# Values estimated by a neural network for known or invented materials

| compound | theory | remark | static dielectric constant |
|---|---|---|---|
| amorphous Si₀.₄₅Ti₀.₂₉Hf₀.₁₃Y₀.₁₃O₁.₉₄ | ML-DFT-r2SCAN | a learned potential made the glass | 11 |
| amorphous Hf₀.₄₃Y₀.₃₆Al₀.₂₁O₁.₇₂ | ML-DFT-r2SCAN | a learned potential made the glass | 17 |
| amorphous Zr65Ba26W9 oxide | ML-DFT-r2SCAN | a learned potential made the glass | 18 |
| amorphous tungsten hafnium oxynitride (Hf/(W+Hf) = 0.48, N/(N+O) = 0.46) | ML-DFT-r2SCAN | a learned potential made the glass | 21 |
| Ta₀.₄₆Ag₀.₄₂Si₀.₁₂ glass | ML-DFT-r2SCAN | a learned potential made the glass | 19 |
| amorphous Sc69Si31 oxynitride with 8% N | ML-DFT-r2SCAN | a learned potential made the glass | 14 |
| amorphous In75Mg15W10 oxide | ML-DFT-r2SCAN | a learned potential made the glass | 17 |
| amorphous B81Nb19 oxide | ML-DFT-r2SCAN | a learned potential made the glass | 6.1 |
| amorphous Hf₀.₃₄In₀.₂₇Zn₀.₂₃Ge₀.₁₆O₁.₆₄ | ML-DFT-r2SCAN | a learned potential made the glass | 15 |
| amorphous aluminum silicon boron oxynitride (Si/(Al+Si+B) = 0.29, B/(Al+Si+B) = 0.18, N/(N+O) = 0.22) | ML-DFT-r2SCAN | a learned potential made the glass | 7.0 |
| amorphous silicon zirconium oxynitride (Zr/(Si+Zr) = 0.42, N/(N+O) = 0.36) | ML-DFT-r2SCAN | a learned potential made the glass | 13 |
| amorphous N-C-Si (38 at.% C and 20 at.% Si, balance N, ρ = 3.314 g/cm³) | ML-DFT-r2SCAN | a learned potential made the glass | 9 |